RbScCr₂O₈ in P1̄ by ML-r²SCAN => highest polar LO phonon frequency 1054 cm^-1